Estimates from a network trained on simulations for real and hypothetical materials (not simulated directly):

With ML-PBEsol, we obtain for YCo2Au9 (#55) a bulk modulus of 154 GPa.
Calculations on interstitial H in MgCdSe2 (P3m1) (in the growth that favours it most) with ML-r²SCAN+rVV10 with HSE06 band edges (remark: further charges may be stable) yield a formation energy with Fermi level in mid gap of 1.7 eV.
With ML-r²SCAN+rVV10, we obtain for CuTaF8 (#84) a bulk modulus of 36 GPa.
Calculations on selenium vacancy migration in Ga5Se6 (#12) (path: the easiest) with ML-r²SCAN+rVV10 on a learned potential's paths yield a migration barrier of 1.3 eV.